Estimates for ideal, clean interfaces

When the Ir (001)/Ti-ended Ti2AlN (0001) interface is calculated with surrogate r²SCAN+rVV10 (remark: this method has passed no lab check, and failed one on pairs that react), the ideal work of separation (W_sep) is 7.3 J/m2.
We ran surrogate r²SCAN+rVV10 on P6_3/mmc MnBi (10-10) grown on P6_3/mcm Ti5Si3 (10-10) and found that its separation work is 2.4 J/m2.
We ran surrogate r²SCAN+rVV10 on Fm-3m Li2Se(110) on Ama2 Sr2SnS4(100) and found that its separation work is 0.6 J/m2.
When P63/mcm Zr5Al3C(10-10) on I4/mmm ZrAl3(001) is calculated with surrogate r²SCAN+rVV10, the separation work is 3.3 J/m2.
We ran surrogate r²SCAN+rVV10 on P63/mcm Hf5Si3(0001) on I41/amd Sn(101) and found that its separation work is 2.7 J/m2.
We ran surrogate r²SCAN+rVV10 on Cmce Ga (100) grown on Pm-3m AuZn (100) and found that its separation work is 1.9 J/m2.
We ran surrogate r²SCAN+rVV10 on I-42m V3S(101) on Cmcm ScGe(001) and found that its separation work is 2.8 J/m2.
When P6/mmm YB2 (11-20) grown on Fm-3m Na2O (110) is calculated with surrogate r²SCAN+rVV10 (remark: this method failed a lab check: work of separation), the separation work is 2.1 J/m2.